These calculated values have been blurred a little, so none is exact.

The approximate r²SCAN+rVV10 work per unit area to separate the interface into two free surfaces for P-3m1 SrMg2N2(0001) on P-4m2 AlGaAs2(100) [zincblende (110)] is about 1.35 J m⁻².
At the approximate r²SCAN+rVV10 level, the work per unit area to separate the interface into two free surfaces for lead selenide (100) (Fm-3m) with a tetraindium tritelluride (010) (Pnnm) overlayer is 0.03 J m⁻².
For the work per unit area to separate the interface into two free surfaces for bismuth selenide (0001) (R-3m) with a sodium (110) (Im-3m) overlayer (remark: this method failed a lab check: work of separation), the approximate r²SCAN+rVV10 value is 0.9 J m⁻².
Density functional theory with approximate r²SCAN+rVV10 puts the reversible work per unit area to separate the interface into two free surfaces for Ca(001) on TiN(001) (rock salt structure) at about 1.00 J m⁻².
Approximate r²SCAN+rVV10 predicts the work per unit area to separate the interface into two free surfaces for gallium telluride (20-1) (C2/m) with a Ti2AlN (0001) (P6_3/mmc) overlayer (remark: this method failed a lab check: work of separation) to be 2.31 J m⁻².
Estimated work per unit area to separate the interface into two free surfaces for magnesium ditelluride (100) (Pa-3) with a SrMg (111) (Pm-3m) overlayer (remark: this method failed a lab check: work of separation) (approximate r²SCAN+rVV10): 2.4 J m⁻².
Property: work per unit area to separate the interface into two free surfaces; system: silver subfluoride (01-11) (P-3m1) with a titanium (10-10) (P6_3/mmc) overlayer; approximate r²SCAN+rVV10 value: about 3.85 J m⁻².
